{"formula": "NdCrSn3", "sg": "P63/mmc", "xc": "ML-r²SCAN", "ρλ along the most favorable axis [×10⁻¹⁶ Ω m²]": 29.0}
{"formula": "Ca3HfMn9Pd5Pt6", "sg": "Cmc21", "xc": "ML-r²SCAN", "ρλ along the most favorable axis [×10⁻¹⁶ Ω m²]": 24.2}